# Estimates from a network trained on simulations (not simulated directly)

ML-HSE06 gives monoclinic Co5Ni in Cm a predicted E_gap of 0.0 eV.
ML-r²SCAN gives the (102) surface of Rb2ZnSiTe4 in I-42m a specific surface energy of 0.2 J/m^2.
ML-r2SCAN with HSE06 band edges predicts that the point defect K(Ba) in monoclinic Ba(ClO3)2·H2O in C2/c (remark: further charges may be stable) has a (0/-1) CTL above the VBM of 1.8 eV.
ML-r²SCAN predicts that monoclinic Y3Ag6SbP2Se12 in P21 has a predicted E_gap of 0.9 eV.
ML-r²SCAN gives a (010) slab of monoclinic CuCd2LaS4 in Cm an E_vac − E_VBM of 5.0 eV.
an ML model of a dielectric-dependent hybrid with spin–orbit coupling gives PbZr0.25Sn0.75O3/BaSnO3 grown on CaZrO3(001) (remark: this method failed a lab check) a valence band offset (first layer relative to the second layer) of 1.2 eV.
ML-HSE06 gives a (103) slab of triclinic TlP15 in P-1 (from the bulk band edges) an E_vac − E_VBM of 5.5 eV.
ML-r2SCAN+U gives Cs3U2Ge2O11 in P21/c a shear modulus of 26 GPa.
ML-r2SCAN+rVV10 predicts that a rhombohedral RhF3(01-12)/cubic BaSnO3(100) junction (remark: this method failed a lab check) has an ideal work of separation (W_sep) of 1.4 J/m^2.
ML-HSE06 with spin-orbit coupling where it matters, over all directions gives monoclinic GaBi7As8O31 in C2 an average electron effective mass of 1.2 m₀.
ML-r2SCAN with HSE06 band edges predicts that the V3Sb/4H-SiC(000-1) contact (remark: this method failed a lab check) has an n-type SBH of 1.4 eV.
ML-r2SCAN+U gives Bi3Fe2GaO9 in Cc a shear modulus of 46 GPa.
ML-r²SCAN gives orthorhombic MgAl2SnO6 in Pna21 a compression modulus of 166 GPa.
ML-r2SCAN+rVV10 gives Y2Ga2PtSe5S5 in P-1 a compression modulus of 36 GPa.
ML-r2SCAN+D3 gives amorphous Si-As (15 at.% As, balance Si) (remark: a learned potential made the glass) an energy of formation (E_form) of -0.4 eV/atom.
ML-r²SCAN predicts that cubic MnFeCoSn in F-43m has a shear modulus of 66 GPa.
ML-r²SCAN gives Zr5Ca4 in I4/mmm a ΔHf of 0.1 eV/atom.
ML-HSE06 gives amorphous S-As-Sb (34 at.% As and 9 at.% Sb, balance S) (remark: a learned potential made the glass) a predicted band gap (tail states excluded) of 2.5 eV.
ML-r²SCAN gives P-doped Mo at 700 K a ΔG_seg at grain boundaries of -1.8 eV.
ML-HSE06 with spin–orbit coupling gives InP/In0.5Al0.375Ga0.125P grown on GaAs(001) (remark: this method failed a lab check) a conduction band offset (second layer relative to the first layer) of 0.4 eV.
ML-r²SCAN gives a single molybdenum impurity atom in cubic Ag (silver) in Fm-3m an impurity solution energy relative to its pure element of 2.6 eV.
ML-HSE06 with spin–orbit coupling predicts that Si0.71875Ge0.28125/Si0.0625Ge0.9375 grown on Si0.5Ge0.5(001) (remark: this method failed a lab check) has a valence band offset (first layer relative to the second layer) of -0.6 eV.
ML-r²SCAN predicts that Cu4Bi2O in P21 has a ΔHf of -0.2 eV/atom.
ML-BEEF-vdW, on RPBE's structures predicts that a (001) slab of orthorhombic NdTa2Mo2Si8N16 in Cmcm has an E_ads(O) from BEEF-vdW of 0.7 eV.